# Surrogate-model predictions for known or invented materials (not calculations)

amorphous Ge–Te–Se (10 at.% Ge, 27 at.% Te and 63 at.% Se) by ML-r2SCAN+rVV10 (remark: a learned potential made the glass) → density 4.71 g/cm^3
monoclinic Li2PuSbSe4 [P2/m] by ML-r2SCAN+rVV10 → m_h* 0.85 m_e